Estimates for ideal, clean interfaces

ML-r2SCAN+rVV10 run on rhombohedral Sb2Te3 (0001)/hexagonal CdSe (0001)B interface finished: interfacial work of separation = 0.39 J m⁻²
ML-r2SCAN+rVV10 run on fcc Rh (110)/orthorhombic YSi (010) interface finished: interfacial work of separation = 4.49 J m⁻²
ML-r2SCAN+rVV10 run on R-3m CdCN2(01-12) on Pna21 LiB3O5(100) finished: interfacial work of separation = 0.83 J m⁻²
ML-r2SCAN+rVV10 run on cubic Mo3Si (110)/hexagonal Re (0001) interface finished: interfacial work of separation = 5.1 J m⁻²